Crystal; Symmetry; System; Method; Remark; Result
Pd on AlN(000-1); -; -; ML-r²SCAN with HSE06 band edges; this method failed a lab check; n-type Schottky barrier 3.70 eV
monoclinic CTiW; C2/m, monoclinic; (311̄) slab; ML-r²SCAN; -; work function Φ 4.30 eV
amorphous S30Se70; -; -; ML-r²SCAN with HSE06's shift; "a learned potential made the glass; this method failed a lab check"; predicted E_Tauc 1.69 eV
Ta17Te2; I4/mmm; -; ML-r²SCAN+rVV10; -; predicted band gap E_g 0.00 eV
monoclinic CdMg₃Se₃Te; Cm, monoclinic; -; ML-r²SCAN+rVV10; -; predicted band gap E_g 2.34 eV
monoclinic Cl₆InPaV; P2₁, monoclinic; -; ML-r²SCAN+rVV10; -; effective mass of electrons 24.5 m₀
tetragonal Ca₃YZn₄; P4/mmm, tetragonal; -; ML-r²SCAN; -; enthalpy of formation -0.27 eV atom⁻¹
La4GeSb2S; P2/m; -; ML-HSE; -; predicted band gap E_g 0.00 eV